Calculated results with some random noise added

approximate r2SCAN run on GaN (P63mc), As migration by the interstitial mechanism, wurtzite, charge -1 (remark: In r2SCAN a form with the displaced host atom further from the guest, or the host further rearranged, lies up to 0.3 eV below the lowest compact form) finished: energy barrier for diffusion (excluding formation) (within the (0 0 1) plane) = 1.93 eV
approximate HSE06 run on m-HfO2, missing Hf atom beside a Ti_Hf substitution (remark: the host may rearrange around Ti_Hf–v_Hf(-1); Ti_Hf–v_Hf can rearrange into a lower defect; the host may rearrange around v_Hf(-1)) finished: defect-pair binding energy for Ti_Hf(0) + v_Hf(-1) → Ti_Hf–v_Hf(-1) = 0.55 eV
approximate r2SCAN run on In2O3, La_In bound to a nearest-neighbour In vacancy carrying total charge -3, bixbyite finished: migration energy (in all three dimensions) = 2.44 eV
approximate HSE06 run on c-Si, interstitial N next to interstitial N finished: neutral-state association energy = 4.05 eV
approximate HSE06 run on 4H-SiC (P63mc), Sc_Si-O_i pair finished: binding energy at E_F = the valence band's top = 1.67 eV
approximate HSE06 run on cubic GaAs, nitrogen in place of one arsenic atom next to a missing arsenic atom (remark: N_As–v_As can rearrange into a lower defect; v_As can rearrange into a lower defect) finished: binding energy (positive if they attract) (between neutral defects) = 0.33 eV
approximate r2SCAN run on cuprite Cu2O, As interstitial, q = +1 (remark: The lowest form's or the saddle's largest moves, in the smaller cell and then in HSE06, add up to over 0.8 Å, so HSE06's value is less sure) finished: migration enthalpy (in all three dimensions) = 1.01 eV
approximate HSE06 run on alpha-quartz SiO2 (P3221), F_O-N_O pair (remark: F_O–N_O(0) has rearranged away from the named sites) finished: 0/-2 charge-state transition energy above the VBM = 7.11 eV
approximate HSE06 run on α-Al2O3, complex of fluorine replacing an oxygen atom and a hydrogen interstitial finished: binding energy (positive if they attract) (between neutral defects) = 3.67 eV
approximate HSE06 run on tetragonal SrTiO3, nearest-neighbor pair of a vacancy on the Sr site and Mg replacing a Ti atom (remark: sensitive to the host's soft mode; the perfect host can distort, which the reference lacks; the host may rearrange around Mg_Ti–v_Sr(0); the host may rearrange around Mg_Ti(0); the host may rearrange around v_Sr(0)) finished: defect-pair binding energy for Mg_Ti(0) + v_Sr(0) → Mg_Ti–v_Sr(0) = 1.05 eV
approximate HSE06 run on rutile GeO2, V_Ge-V_O complex (remark: v_Ge–v_O(+2) can rearrange into a lower defect; the host may rearrange around v_Ge–v_O(+2); a lower state of v_Ge–v_O(+2) may be missing; v_Ge–v_O can rearrange into a lower defect; v_Ge(0) can rearrange into a lower defect; the host may rearrange around v_Ge(0); v_Ge can rearrange into a lower defect) finished: complex binding energy with E_F at the valence band's top = 1.87 eV
approximate HSE06 run on 2H-WS2 (P63/mmc), N in place of one S atom next to O on the S site finished: energy gain upon N_S(-1) + O_S(0) → N_S–O_S(-1) = 0.08 eV
approximate HSE06 run on InGaZnO4 (P2/m), Sn in place of one In atom beside a N atom occupying an O site, an ordered alloy (remark: N_O–Sn_In(+5) may not be converged) finished: transition level above valence band (+5/+1) = 0.89 eV
approximate HSE06 run on β-Ga2O3, nearest-neighbor pair of N at an O site and substitutional Al on the Ga sublattice finished: CBM-referenced depth of ε(0/-1) = 1.49 eV
approximate HSE06 run on h-BN, C replacing a B atom paired with Mg substituting for B (remark: C_B–Mg_B(-2) has rearranged away from the named sites) finished: energy released by the reaction C_B(-1) + Mg_B(-1) → C_B–Mg_B(-2) = 1.02 eV
approximate HSE06 run on cubic Y2O3, complex of the oxygen vacancy and a vacant oxygen site (remark: at or just beyond a band edge in HSE06) finished: transition level above valence band (-1/-3) = 5.58 eV